Estimates for ideal, clean interfaces

Within estimated r²SCAN+rVV10, LuPd (110) (Pm$\bar{3}$m)/BaF$_2$ (111) (Fm$\bar{3}$m) (remark: this method failed a lab check: work of separation) is found to have a work of separation of 0.94 J/m².
Al$_6$Ge$_5$ (10$\bar{1}$1) (R$\bar{3}$c)/ZnGeN$_2$ (010) (Pna2$_1$) was studied in estimated r²SCAN+rVV10, where its work of separation equals 2.54 J/m².
ZrNi$_3$ (10$\bar{1}$1) (P6$_3$/mmc)/Co$_2$Si (100) (Pnma) was studied in estimated r²SCAN+rVV10, where its work of separation equals 4.76 J/m².
Within estimated r²SCAN+rVV10, P21/m TiS3(001) on P-421m AgYTe2(001) is found to have a work of separation of 0.25 J/m².
Within estimated r²SCAN+rVV10, GaS (0001) (P6$_3$/mmc)/CrI$_3$ (0001) (R$\bar{3}$) is found to have a work of separation of 0.21 J/m².
Within estimated r²SCAN+rVV10, ErAs (100) (Fm$\bar{3}$m)/AuSn (10$\bar{1}$1) (P6$_3$/mmc) is found to have a work of separation of 1.3 J/m².
PdSi (101) (Pnma)/CoGa (110) (Pm$\bar{3}$m) was studied in estimated r²SCAN+rVV10, where its work of separation equals 2.74 J/m².
TaSi$_2$ (0001) (P6$_4$22)/PbF$_2$ (111) (Fm$\bar{3}$m) was studied in estimated r²SCAN+rVV10 (remark: this method failed a lab check: work of separation), where its work of separation equals 1.24 J/m².
Pm-3m HfIr3(100) on Fddd TiSi2(111) was studied in estimated r²SCAN+rVV10, where its work of separation equals 5.33 J/m².
Within estimated r²SCAN+rVV10, Zr$_5$Si$_3$ (10$\bar{1}$0) (P6$_3$/mcm)/SrRuO$_3$ (100) (Pnma) is found to have a work of separation of 3.95 J/m².
I-42d CaGeN2(110) on C2/c LaNbO4(22-1) was studied in estimated r²SCAN+rVV10, where its work of separation equals 1.86 J/m².
Within estimated r²SCAN+rVV10, HfGe$_2$ (010) (Cmcm)/PbSe (100) (Fm$\bar{3}$m) (remark: this method failed a lab check: work of separation) is found to have a work of separation of 1.17 J/m².
Within estimated r²SCAN+rVV10, NbSe$_2$ (0001) (P6$_3$/mmc)/NdB$_6$ (111) (Pm$\bar{3}$m) is found to have a work of separation of 0.86 J/m².
I41md TaAs(001) on Pnma PtSi(100) was studied in estimated r²SCAN+rVV10, where its work of separation equals 2.64 J/m².
Within estimated r²SCAN+rVV10, Pt$_3$Te$_4$ (0001) (R$\bar{3}$m)/SrNiF$_6$ (11$\bar{2}$0) (R$\bar{3}$m) (remark: this method failed a lab check: work of separation) is found to have a work of separation of 0.63 J/m².
ZnSe$_2$ (110) (Pa$\bar{3}$)/CuCl (110) (F$\bar{4}$3m) was studied in estimated r²SCAN+rVV10, where its work of separation equals 0.62 J/m².
Within estimated r²SCAN+rVV10, R-3m Ti8C5(0001) on Im-3m Na(111) is found to have a work of separation of 1.37 J/m².
HoHg (111) (Pm$\bar{3}$m)/AlN (10$\bar{1}$0) (P6$_3$mc) was studied in estimated r²SCAN+rVV10 (remark: this method failed a lab check: work of separation), where its work of separation equals 2.38 J/m².
Within estimated r²SCAN+rVV10, K$_3$Sb (0001) (P6$_3$/mmc)/KCl (100) (Fm$\bar{3}$m) is found to have a work of separation of 0.2 J/m².
La(001) on B-ended Mo2B(001) (CuAl2 structure) was studied in estimated r²SCAN+rVV10 (remark: this method has passed no lab check, and failed one on pairs that react), where its work of separation equals 2.94 J/m².
Within estimated r²SCAN+rVV10, Ho (10$\bar{1}$1) (P6$_3$/mmc)/CaMg$_2$N$_2$ (0001) (P$\bar{3}$m1) (remark: this method failed a lab check: work of separation) is found to have a work of separation of 1.53 J/m².
Within estimated r²SCAN+rVV10, P4/mmm TiAl(001) on Pnma PtSi(011) is found to have a work of separation of 3.83 J/m².
Co (0001) (P6$_3$/mmc)/MgTe (10$\bar{1}$0) (P6$_3$mc) was studied in estimated r²SCAN+rVV10 (remark: this method failed a lab check: work of separation), where its work of separation equals 1.12 J/m².
Within estimated r²SCAN+rVV10, Fm-3m LaTe(100) on Fm-3m Au(111) is found to have a work of separation of 1.82 J/m².